Properties predicted by machine learning (not first-principles results)

With ML-DFT (r2SCAN), we obtain for a Hf4GeN2(010) slab (space group Cmcm) a F adsorption energy (r2SCAN) of -3.07 eV. Calculations on P3_121 IrGe4(10-11)/P2/c NiWO4(010) with ML-r²SCAN+rVV10 (remark: this method failed a lab check) yield a separation work of 0.83 J m-2. Calculations on Ho at the Bi position in BiB2O4F (space group P3_2) (optimal growth conditions for forming the defect) with ML-r²SCAN with HSE06 band edges (remark: further charges may be stable) yield a defect formation enthalpy with the Fermi energy at midgap of 0.58 eV. With ML-r²SCAN+rVV10, we obtain for a neutral Ga vacancy in AgGaSeS (space group Cc) (Ga-rich) an E_form of 4.12 eV. Calculations on Na2BeSiS4 (space group C2) with ML-r²SCAN, averaged at 300 K, over all directions yield a mean hole effective mass m_h* of 1.29 mₑ. Calculations on Fm-3m Au(100) on P63/mcm Nb5N6(10-10) with ML-r²SCAN+rVV10 (remark: this method failed a lab check) yield a separation work of 2.84 J m-2. Calculations on the Zn0.6Be0.4O1.37N0.15/GaN interface with ML-r²SCAN with hybrid band edges (remark: a learned potential made the glass; this method failed a lab check) yield an electron barrier from GaN into Zn0.6Be0.4O1.37N0.15 of 0.86 eV. With an ML model of the study of adsorption in HSE06+D4 (starting from r²SCAN+rVV10's structures), we obtain for the (110) surface of TaCo2Au (space group P4/mmm) an E_ads of HCOO (HSE06+D4) of -2.91 eV.